The following values are all machine-learning estimates of the named functional's results, rather than calculations or measurements. Some random noise has been added.

The defect-pair binding energy obtained with surrogate HSE06 for S at a site normally held by Se immediately neighbouring the Fe_W substitutional defect in monolayer WSe2 (remark: all defects neutral) is 0.13 eV.
Within the surrogate HSE06 approximation, the pair binding strength (energy by which the neutral pair lies below its separate neutral constituents) for the nearest-neighbour pair of a single Cu interstitial and the Fe interstitial in α-Al2O3 takes the value -0.3 eV.
With exchange and correlation described by surrogate HSE06, the pairing energy (isolated neutral defects minus neutral pair, positive if bound) for the 1NN complex of H at a site normally held by C with Sc on the Si sublattice in 4H-SiC is 2.4 eV.
Entry for an interstitial Cr atom and a substitutional Li atom in adjacent positions in the C lattice: surrogate HSE06 pair stabilization energy (energy saved by combining two neutral defects into a neutral complex) = about 8.9 eV.
System: Si substituting for O and a single La atom replacing Sn on neighbouring sites in SnO2 (P42/mnm); functional: surrogate HSE06; binding energy (energy released when two neutral defects form a neutral pair): 1.4 eV.
What does surrogate HSE06 give for the complex binding energy (sum of the two neutral formation energies minus that of the neutral pair) of substitutional Re on the Ti site and an interstitial F atom in adjacent positions in the TiO2 (I41/amd) lattice? about 2.1 eV.
